| compound | symmetry | functional | Abbe number |
|---|---|---|---|
| Sc2NiPtO6 | P2_1/c, No. 14 | ML-r2SCAN shifted to the HSE06 gap | 20 |
| NaKFe(PO4)F | Pnma | ML-r2SCAN+U shifted to the HSE06 gap | 57 |